formula	space group	case	method	result
Au2Rh3	P-3m1	(01-11) surface	ML-RPBE	ΔE_C (RPBE) 2.10 eV
La5Si3(21-30) slab	P63/mcm	-	an ML model of the study of adsorption in HSE06+D4 (starting from r2SCAN's structures)	E_ads of CO (HSE06+D4) -2.68 eV
Pt2Os(031) slab	Immm	-	ML-RPBE	ΔE_O (RPBE) 0.32 eV
Ga3Co4Se(110) slab	Im-3m	-	ML-RPBE	ΔE_C (RPBE) 2.30 eV
GaRh2Sc(110) slab	Fm-3m	-	ML-DFT (r2SCAN)	E_ad of N using r²SCAN -0.54 eV
Zn2Au2K(301) slab	I4/mmm	-	ML-RPBE	ΔE_H (RPBE) 0.16 eV
Ga6YB3O15(101) slab	P-1	-	ML-RPBE	ΔE_Cl (RPBE) 0.66 eV
K2Cs6PoAs2(110) slab	Immm	-	an ML model of the study of adsorption in HSE06+D4 (starting from r2SCAN's structures)	adsorption energy ΔE_S calculated with HSE06+D4 -1.66 eV
CuPd3	Pm-3m	(111) surface	ML-DFT (r2SCAN)	E_ad of H using r²SCAN -0.63 eV
V2AlSiC(100) slab	P-1	-	ML-RPBE	ΔE_O (RPBE) -1.50 eV
HfV2O7	Pa-3	(100) surface	ML-DFT (r2SCAN)	r²SCAN adsorption energy of H2O -1.21 eV
cerium(101) slab	Imma	-	ML-RPBE	RPBE adsorption energy of OH -1.76 eV
Si3AuCd(010) slab	P21/m	-	an ML model of the study of adsorption in HSE06 (starting from r2SCAN's structures)	E_ad of Cl using HSE06 -1.17 eV
Ni2Y4C5(001) slab	Pmm2	-	ML-RPBE	ΔE_N (RPBE) -0.72 eV
Ba6Si2O(100) slab	P21/c	-	ML-RPBE	ΔE_H (RPBE) -0.56 eV
WScN2	R-3m	(10-14) surface	ML-DFT (r2SCAN)	E_ad of H using r²SCAN -0.57 eV
Nb3O4(10-10) slab	P63/m	-	ML-DFT (r2SCAN)	E_ad of N using r²SCAN -2.52 eV
Zr3ON3(111) slab	I-43m	-	an ML model of the study of adsorption in HSE06+D4 (starting from r2SCAN's structures)	E_ads of CO (HSE06+D4) -1.41 eV
Al3Ni2Ca(110) slab	Cmcm	-	an ML model of the study of adsorption in HSE06+D4 (starting from r2SCAN's structures)	adsorption energy ΔE_Cl calculated with HSE06+D4 -2.47 eV
V16PSe15	Cm	(001) surface	ML-RPBE	ΔE_O (RPBE) -0.71 eV
NiFe5B2(101) slab	I4/mcm	-	ML-DFT (r2SCAN)	E_ad of O using r²SCAN -1.13 eV
Fe3TeGa4	P1	(120) surface	ML-RPBE	ΔE_N (RPBE) 0.14 eV
BiSc2S(10-10) slab	P63/mmc	-	ML-RPBE	ΔE_N (RPBE) -0.36 eV
BaNi3Sb6H10C6O23(101) slab	Cm	-	an ML model of the study of adsorption in HSE06+D4 (starting from r2SCAN's structures)	E_ads of OH (HSE06+D4) 1.06 eV